Neural-network predictions for known or invented materials (not first-principles results)

compound & theory & remark & predicted E$_{g}$ (Tauc) [eV] \\
\hline
amorphous hafnium lanthanum lutetium oxide (Hf$_{0.68}$La$_{0.23}$Lu$_{0.09}$O$_{1.84}$) & ML-r2SCAN with HSE06's shift & a learned potential made the glass; this method failed a lab check & 5.50 \\